# Properties predicted by machine learning for materials that may not exist (not calculations)

formula & symmetry & case & method & remark & result \\
\hline
trigonal Rb$_2$LiIrH$_6$ & P$\bar{3}$m1 & - & ML-HSE06 & - & estimated band gap 4.71 eV \\
orthorhombic magnesium gallium oxide & Cmcm & T/K = 300 & ML-r2SCAN & - & isotopically pure lattice thermal conductivity 7.2 W/(m K) \\
tetragonal Nb$_5$Mo$_3$ & I4$_1$/amd & - & ML-r2SCAN & - & formation energy -0.10 eV/atom \\
orthorhombic elemental antimony & Cmce & dilute B substitutional & ML-r2SCAN+rVV10 & - & heat of solution from its element 2.00 eV \\
BiMgO(AsO4) & P-3m1 & - & ML-r2SCAN & - & electronic permittivity by r2SCAN 3.85 \\
glassy SiO$_2$-MgO-Y$_2$O$_3$-Ta$_2$O$_5$ (molar ratio 53.3:25.5:11.5:9.7) & - & - & ML-r2SCAN & a learned potential made the glass & estimated gap with tail states 4.18 eV \\
NiSb (10$\bar{1}$0) (P6$_3$/mmc)/Na$_2$Te (110) (Fm$\bar{3}$m) junction, lattice match 2 & - & - & ML-r2SCAN+rVV10 & this method failed a lab check & work of separation 0.49 J/m² \\
orthorhombic Ca$_3$MgSe$_4$ & Cmmm & Mg vacancy hopping, ion charge: 2, path: the easiest & ML-r2SCAN on a learned potential's paths & - & migration barrier 1.50 eV \\
orthorhombic Ca$_2$S$_3$ & Cmc2$_1$ & (110) slab & ML-r2SCAN & - & ionization energy 5.04 eV \\
triclinic Y$_{16}$TiMo$_{15}$O$_{48}$ & P$\bar{1}$ & - & ML-r2SCAN+U & - & bulk modulus 185 GPa \\
orthorhombic Sr$_3$MgZn$_3$ & Cmcm & - & ML-r2SCAN & - & phonon-limited resistivity at 300 K 54 μΩ cm \\
I4/mcm Zr2Ni(101) on P212121 BaGeO3(001) & - & - & ML-r2SCAN+rVV10 with HSE06 band edges & this method failed a lab check & electron barrier 0.25 eV \\